Estimates, from a fitted model

For each compound: ML-estimated energy gap [eV]; ML-estimated Young's modulus [gigapascals]; ML-estimated Debye temperature [kelvin]; ML-estimated static dielectric constant
CsMg(BO2)3 is 7.0 70 382 5.5
Ca0.2Sr0.8S is 4.1 87 335 10
Cs2SnBr4.13Cl1.87 is 3.3 14.2 118 7.0
Li1.2Na0.8SeI4O14 is 4.0 40.9 243 10
Dy3AlS6 is 2.9 87 295 13
Fe0.6Ni0.4CuSe2 is 0.22 56 233 16
CsSn5BO12 is 3.6 148 406 12
Sr2.85Sn0.15S2Se is 3.5 79 293 11
BaZnAs is 0.73 76 247 20
Li2Ga2SiSe6 is 3.1 47.7 245 9
Cs2Se is 3.3 15.3 114 7.3
RbSb5PbO9 is 2.6 42.8 213 18
Rb2Eu0.97Sm0.03F5 is 4.5 40.4 222 6.6
PAgN2 is 3.5 221 511 11
Fd-3m Ce2ZnS4 is 2.2 75 278 14
RbNa9ZnSb4S15 is 2.6 26.1 222 10